Estimated by a model fitted to DFT

| Formula | Space group | Case | Theory | Remark | Result |
|---|---|---|---|---|---|
| periclase (MgO) | - | iodine substituting for oxygen next to a potassium interstitial | ML-HSE06 | - | fixed-charge binding energy (q = 0) 0.74 eV |
| 2H-AlN | - | complex of a Mo atom occupying an Al site and a N interstitial | estimated HSE06 | shallow levels aren't counted | transition level for 0/-1 relative to the VBM 4.09 eV |
| wurtzite GaN | P63mc | In on Ga's site next to a vacancy of N | ML-predicted HSE06 | - | binding energy of the +3 complex 0.08 eV |
| rutile SnO2 | - | nearest-neighbor pair of a lithium interstitial and a vacant tin site | ML-HSE06 | shallow levels aren't counted | transition level above valence band (0/-2) 1.68 eV |